Approximate values: calculated results with some random noise added.

Within the approximate r2SCAN+rVV10 with HSE06 band edges approximation, the electron barrier from the lower sheet into the upper for a bilayer with BiOBr on top of SnSe2 takes the value about 0.26 eV.
Turning to BiOCl on SiH, the approximate r2SCAN+rVV10 with HSE06 band edges electron barrier from the lower sheet into the upper amounts to -2.11 eV.
Question: For a bilayer with ZrSe2 on top of PtSe2, what is the electron barrier from the lower sheet into the upper in approximate r2SCAN+rVV10 with HSE06 band edges? Answer: about -0.53 eV.
For a bilayer with PtTeS on top of HfSe2, approximate r2SCAN+rVV10 with HSE06 band edges gives the electron barrier from the lower sheet into the upper as about -0.3 eV.
Our approximate r2SCAN+rVV10 with HSE06 band edges estimate of the electron barrier from the lower sheet into the upper for a bilayer with MoSi2N4 on top of PtTe2 is about -0.1 eV.
The predicted electron barrier from the lower sheet into the upper for a bilayer with phosphorene on top of PbFI, using approximate r2SCAN+rVV10 with HSE06 band edges, is about 0.23 eV.
As for ZrS2 on WSeTe (remark: unreliable, as it has next to no gap), the electron barrier from the lower sheet into the upper with approximate r2SCAN+rVV10 with HSE06 band edges comes out at about -1.54 eV.
In this work, the electron barrier from the lower sheet into the upper for a bilayer with MoTe2 on top of MoSeTe at the approximate r2SCAN+rVV10 with HSE06 band edges level is -0.12 eV.
When a bilayer with BN on top of GaS is treated with approximate r2SCAN+rVV10 with HSE06 band edges, the electron barrier from the lower sheet into the upper is 2.1 eV.
Approximate r2SCAN+rVV10 with HSE06 band edges | CaFI on GaS | electron barrier from the lower sheet into the upper | 2.08 eV
